These calculated values have been blurred a little, so none is exact

According to approximate HSE06, substitutional carbon on the oxygen sublattice paired with a fluorine atom occupying an oxygen site in HfZrO4 (Pc) (an ordered alloy) has a transition level above valence band (+3/+1) of 2.89 eV.

At the approximate r2SCAN level, O migration by the interstitial mechanism in BN (P63/mmc) (hexagonal, charge -2) shows a kinetic barrier to long-range diffusion (within the (0 0 1) plane) of 0.41 eV.

At the approximate HSE06 level, the B_Si-Zr_Si pair in α-quartz SiO2 (P3221) (remark: the host may rearrange around B_Si–Zr_Si(+1)) shows a binding energy (positive if they attract) (Fermi level at the valence band's top) of 0.69 eV.

According to approximate HSE06, Al on the Hf site paired with an extra, interstitial Li atom in monoclinic HfO2 has a binding energy for Al_Hf(-1) + Li_i(+1) → Al_Hf–Li_i(0) of 1.43 eV.

According to approximate HSE06, nitrogen at an oxygen site next to a zinc atom occupying an indium site in cubic In2O3 (remark: at or just beyond a band edge in HSE06) has a position of the -1/-2 level above the VBM of 2.61 eV.

According to approximate HSE06, Na on Mg's site next to interstitial H in rock-salt MgO has a transition level above valence band (0/-2) of 5.37 eV.

At the approximate HSE06 level, titanium substituting for silicon beside phosphorus substituting for silicon in 4H-SiC shows a neutral complex dissociation energy of 0.41 eV.

At the approximate r2SCAN level, Ca on the Al site paired with a Al vacancy in the -4 charge state in Al2O3 (C2/m) (θ-phase) (remark: r2SCAN's barrier changed by +0.33 eV from the smaller supercell to the larger, so it may not be converged in the cell's size) shows a hopping barrier for long-range diffusion (along [0 1 0]) of 2.69 eV.

At the approximate HSE06 level, the Fe_Ga-Mg_Ga pair in β-Ga2O3 (C2/m) shows a thermodynamic +1/0 level above the valence band of 0.54 eV.

At the approximate HSE06 level, a Ca_Al substitution next to S in place of one N atom in wurtzite AlN shows a ε(+2/+1) − E_V of 0.95 eV.

According to approximate HSE06, N on the S sublattice next to N on the S sublattice in bulk 2H-MoS2 (remark: N_S–N_S(-2) has its parts in two layers) has a binding energy associated with N_S(-1) + N_S(-1) → N_S–N_S(-2) of -0.49 eV.

According to approximate HSE06, the O monovacancy immediately neighbouring Sn substituting for Ga in crystalline InGaZnO4, with Ga and Zn ordered in rows has a pair binding energy for a Fermi level at mid-gap of -1.27 eV.